Learned estimates of DFT results (not calculations).

a (110)-oriented Ti2RaGe4 surface (space group I4/mmm) was studied in ML-r²SCAN, where its surface energy equals 0.71 J m⁻².
Within ML-r²SCAN+rVV10, a (11-20)-oriented Th2COTe surface (space group P3m1) is found to have a surface energy of 1.24 J m⁻².